Rough figures, taken from calculations and perturbed at random.

For the segregation energy (from the interior of Ge) for the Li interstitial at the interface between the Ge layer and the underlying Si0.25Ge0.75(001) (1.59×10¹⁴ atoms/cm²) (remark: the alloy is an ordered stand-in), the approximate HSE06 value is 0.0 eV.
System: orthorhombic GeS(100) deposited on cubic BP(100); functional: approximate r2SCAN+rVV10 with HSE06 band edges; valence offset (film less substrate): -0.38 eV.
Result for TiS3 monolayer on a Cr(110) electrode (remark: the sheet didn't stay whole), approximate r2SCAN+rVV10 level, unrelaxed work of separation: about 4.6 J/m².
Approximate r²SCAN solute-vacancy binding energy (positive if they attract) for Ni migration by the vacancy mechanism in Au (Fm-3m, fcc, on Au's site, paired with a vacancy of Au) (remark: 2 of the search's elastic bands or relaxations gave no result, which could hide a lower path): about 0.0 eV.
If approximate HSE06 with spin–orbit coupling is used for GaP/GaP0.625As0.375, (001) orientation, at the in-plane lattice constant of GaP, the resulting hole barrier from the first layer into the second is about -0.42 eV.
Our approximate r²SCAN estimate of the lowest energy found relative to the nearest pair (charge +1, 3.65 Å apart) for the In-Cl pair (In_{Ga}–Cl_{O}) in monoclinic Ga2O3 is about 0.01 eV.
Turning to La on Hf's site next to Y on Hf's site in HfO2 (Pca21), the approximate HSE06 binding energy (positive if they attract) (between neutral defects) amounts to 0.69 eV.
For a Σ17(410) grain boundary in Cu with O in hole 1 and O in hole 2, the approximate r2SCAN (Ansatz, relaxing) segregation energy per defect is -1.6 eV.
The predicted transition level above valence band (+2/0) for the H-Hf pair (H_{i}–Hf_{Al}) in theta-Al2O3 (C2/m), using approximate PBE0, is about 3.34 eV.
Method: approximate HSE06; property: transition level below conduction band (0/-1); structure: a Ga atom occupying a Si lattice site (Ga_{Si}) in 4H-SiC; value: 2.44 eV.
For interstitial Co diffusion in orthorhombic YF3 (charge state 0, unpaired electrons: 1), the migration barrier (along [0 1 0]) at the approximate r²SCAN level of theory is 0.37 eV.
Within approximate r²SCAN, the upper bound on the migration barrier (in all three dimensions) for vacancy-assisted diffusion of substitutional Mg on La sites in hexagonal La2O3 (charge state -4) (remark: The guest and the vacancy have formal charges of one sign, so they may repel, and be kept together only by the definition) comes to about 1.61 eV.
With exchange and correlation described by approximate r2SCAN+rVV10, the unrelaxed work of separation for PtSe2 monolayer on a WSi2(110) electrode is about 1.29 J/m².
For monolayer WSSe stacked on monolayer PtSTe (remark: this method failed a lab check: barrier for holes), we find the approximate r2SCAN+rVV10 with HSE06 band edges hole barrier from the lower sheet into the upper to be 0.37 eV.
Within approximate HSE06, the segregation energy (from the interior of Si0.75Ge0.25) for Be in place of Ge or Si at the interface of Si on Si0.75Ge0.25(001) (1.66×10¹⁴ per cm²) (remark: the alloy is an ordered stand-in) comes to about 0.03 eV.
